Estimates, from a fitted model

# ML-estimated second-order elastic constant C12 [GPa]; ML-estimated shear modulus [GPa]; ML-estimated bulk modulus [GPa]; ML-estimated formation enthalpy [eV/atom]; ML-estimated Debye temperature θ_D [K]
intermetallic MnAlLi₂: 28, 24.7, 39.3, -0.12, 386
sodium lithium cerium oxide (Na₆.₈Li₁.₂CeO₆): 36, 35.2, 58, -2.1, 464
titanium tungsten boride (Ti₀.₃₇W₀.₆₃B₂): 130, 222, 305, -0.57, 732
NaGaSe2: 27, 14.1, 30.9, -1.0, 207
MnAs4 (I4/m): 29, 61, 79, -0.16, 356
intermetallic Fe₀.₂₁Mn₀.₇₉: 80, 75, 123, -0.04, 424
cubic manganese indium oxide (Mn₂.₄In₀.₆O₄) (No. 227): 120, 53, 167, -2.0, 453
intermetallic Rb₀.₇Cu₀.₃: 4.3, 2.14, 5.7, 0.13, 90.2
intermetallic Pd₀.₉₈Ni₀.₀₂: 170, 47.4, 193, -0.01, 277
cubic intermetallic Co₀.₁₉Pt₀.₈₁ (No. 225): 210, 82, 258, -0.04, 264
La0.08Tb0.92 (P63/mmc): 26, 20.8, 38.4, -0.07, 163
rhombohedral P₀.₆₆Sb₀.₃₄ (No. 166): 32, 34.7, 46.3, -0.07, 317
BaKF3 (Pm-3m): 22, 19.5, 40.3, -3.7, 283
potassium manganese chloride (K₅Mn₂Cl₉): 13, 10.3, 20.2, -2.0, 230
thulium bromide: 10, 8.9, 17.3, -2.2, 139
indium tin oxide (In₂Sn₂O₇): 130, 86, 202, -1.9, 474